Ba$_{2}$TiS$_{4}$ (space group I4/mmm, #139) by ML-r2SCAN+rVV10 shifted to the HSE06 gap → birefringence Δn at 589 nm 0.28
Cu$_{2}$(PS$_{4}$)(SH) (space group P2$_{1}$/c, #14) by ML-r2SCAN shifted to the HSE06 gap → birefringence Δn at 589 nm 0.138
C20H26Cl4Si2N8Bi4 (space group P-1) by ML-r2SCAN+rVV10 shifted to the HSE06 gap → birefringence Δn at 589 nm 0.28
SrTb$_{2}$O$_{4}$ (space group Pnma, #62) by ML-r2SCAN shifted to the HSE06 gap → birefringence Δn at 589 nm 0.039
BiMgVO$_{5}$ (space group Pna2$_{1}$, #33) by ML-r2SCAN shifted to the HSE06 gap → birefringence Δn at 589 nm 0.069
Li$_{2}$Sn(OH)$_{6}$·2H$_{2}$O (space group P2$_{1}$/c, #14) by ML-r2SCAN shifted to the HSE06 gap → birefringence Δn at 589 nm 0.0183
ordered Cs$_{0.5}$K$_{0.5}$I (space group P4/nmm, #129) by ML-r2SCAN+rVV10 shifted to the HSE06 gap → birefringence Δn at 589 nm 0.0042
YSnCl$_{7}$ (space group P2$_{1}$, #4) by ML-r2SCAN shifted to the HSE06 gap → birefringence Δn at 589 nm 0.031
Cr(IO3)3 (space group P63) by ML-r2SCAN shifted to the HSE06 gap → birefringence Δn at 589 nm 0.134
Rb2PdBr2F2 (space group Cmmm) by ML-r2SCAN+rVV10 shifted to the HSE06 gap → birefringence Δn at 589 nm 0.31
Ge$_{6}$H$_{12}$O$_{2}$ (space group P$\bar{1}$, #2) by ML-r2SCAN+rVV10 shifted to the HSE06 gap → birefringence Δn at 589 nm 0.144
ordered K$_{0.5}$Rb$_{0.5}$AuF$_{4}$ (space group Immm, #71) by ML-r2SCAN+rVV10 shifted to the HSE06 gap → birefringence Δn at 589 nm 0.167
K$_{3}$Bi$_{2}$Ta$_{3}$O$_{12}$ (space group C2/c, #15) by ML-r2SCAN shifted to the HSE06 gap → birefringence Δn at 589 nm 0.036
KLi2BiCl6 (space group R-3) by ML-r2SCAN shifted to the HSE06 gap+SOC → birefringence Δn at 589 nm 0.051
Ca$_{3}$Co(SO$_{3}$)$_{4}$ (space group P1, #1) by ML-r2SCAN+U shifted to the HSE06 gap → birefringence Δn at 589 nm 0.072
TlW$_{3}$Se$_{4}$Cl$_{2}$ (space group C2, #5) by ML-r2SCAN+rVV10 shifted to the HSE06 gap → birefringence Δn at 589 nm 0.32
CsBa$_{3}$Nb$_{2}$Co$_{2}$O$_{11}$ (space group Cc, #9) by ML-r2SCAN shifted to the HSE06 gap → birefringence Δn at 589 nm 0.112
CaSn4S5 (space group Immm) by ML-r2SCAN shifted to the HSE06 gap+SOC → birefringence Δn at 589 nm 0.51
Cs$_{3}$Rb$_{3}$InBAs$_{4}$ (space group R$\bar{3}$, #148) by ML-r2SCAN+rVV10 shifted to the HSE06 gap → birefringence Δn at 589 nm 0.65
ordered Rb$_{0.5}$Na$_{0.5}$BBr$_{4}$ (space group P$\bar{3}$, #147) by ML-r2SCAN+rVV10 shifted to the HSE06 gap → birefringence Δn at 589 nm 0.0091
Y$_{4}$Ga$_{2}$SnS$_{10}$ (space group Imm2, #44) by ML-r2SCAN shifted to the HSE06 gap → birefringence Δn at 589 nm 0.079
Ra3ZnNb2O9 (space group P-3m1) by ML-r2SCAN shifted to the HSE06 gap+SOC → birefringence Δn at 589 nm 0.0201
LiScO$_{2}$ (space group Pnma, #62) by ML-r2SCAN shifted to the HSE06 gap → birefringence Δn at 589 nm 0.057
Cs2NaGaF6 (space group R-3m) by ML-r2SCAN shifted to the HSE06 gap → birefringence Δn at 589 nm 0.0019